# Machine-learning estimates for known or invented materials (not simulated directly)

We ran ML-r2SCAN on tetragonal CaNiAuSn$_2$ (space group I$\bar{4}$m2, #119) and found that its minimum reflectance of the dip is 39.5 %.
When WPt5P (space group Pmm2) is calculated with ML-r2SCAN, the minimum reflectance of the dip is 54.6 %.
We ran ML-r2SCAN on cubic Ca$_2$AuS$_4$ (space group Fd$\bar{3}$m, #227) and found that its minimum reflectance of the dip is 5.4 %.
When orthorhombic Sr$_3$Cu$_3$Ni$_2$Pt$_2$ (space group Ima2, #46) is calculated with ML-r2SCAN+rVV10, the minimum reflectance of the dip is 45.4 %.
When Sc4Ru5Sb (space group I4/m) is calculated with ML-r2SCAN, the minimum reflectance of the dip is 41.2 %.
When hexagonal InMo$_{16}$Ir$_8$Pb$_8$Au$_7$ (space group P6$_3$/mmc, #194) is calculated with ML-r2SCAN, the minimum reflectance of the dip is 53.8 %.
We ran ML-r2SCAN on orthorhombic SrYPt$_2$In$_4$ (space group Amm2, #38) and found that its minimum reflectance of the dip is 50.1 %.
When Zr2InPd (space group P4/mmm) is calculated with ML-r2SCAN, the minimum reflectance of the dip is 41.0 %.
When V4Cr3Co (space group Pmmm) is calculated with ML-r2SCAN, the minimum reflectance of the dip is 53.8 %.
When orthorhombic Ba$_2$Pt$_2$Ag (space group Immm, #71) is calculated with ML-r2SCAN, the minimum reflectance of the dip is 38.3 %.
When rhombohedral TaSbAs (space group R3m, #160) is calculated with ML-r2SCAN+rVV10, the minimum reflectance of the dip is 43.0 %.
We ran ML-r2SCAN on Zr2Ir2Mn (space group Immm) and found that its minimum reflectance of the dip is 47.3 %.
When Ba4Fe4Se3S (space group P4mm) is calculated with ML-r2SCAN+rVV10, the minimum reflectance of the dip is 25.3 %.
When tetragonal ZrCoIn$_5$ (space group P4/mmm, #123) is calculated with ML-r2SCAN, the minimum reflectance of the dip is 50.1 %.
We ran ML-r2SCAN on rhombohedral SrIr$_2$Au (space group R$\bar{3}$m, #166) and found that its minimum reflectance of the dip is 51.0 %.
When In7Sn14Bi4Te29 (space group Cmcm) is calculated with ML-r2SCAN+rVV10, the minimum reflectance of the dip is 55.7 %.
When orthorhombic Sc$_3$ZrCo$_2$ (space group Pmc2$_1$, #26) is calculated with ML-r2SCAN, the minimum reflectance of the dip is 49.3 %.
When tetragonal Ba$_2$Pd$_3$CuSn$_4$ (space group P$\bar{4}$m2, #115) is calculated with ML-r2SCAN, the minimum reflectance of the dip is 30.3 %.
When WMnCo2 (space group Cm) is calculated with ML-r2SCAN, the minimum reflectance of the dip is 55.4 %.
We ran ML-r2SCAN on monoclinic LaMg$_3$Mn$_5$Zn$_6$In (space group Pm, #6) and found that its minimum reflectance of the dip is 58.1 %.
When Li2Pt (space group P6/mmm) is calculated with ML-r2SCAN, the minimum reflectance of the dip is 46.3 %.
When hexagonal Cu$_2$Ga (space group P6$_3$/mmc, #194) is calculated with ML-r2SCAN, the minimum reflectance of the dip is 50.0 %.
When orthorhombic Au$_4$MgCu$_2$Zn (space group Amm2, #38) is calculated with ML-r2SCAN, the minimum reflectance of the dip is 52.8 %.
We ran ML-r2SCAN on In4Ni2GaAl (space group P-6m2) and found that its minimum reflectance of the dip is 59.1 %.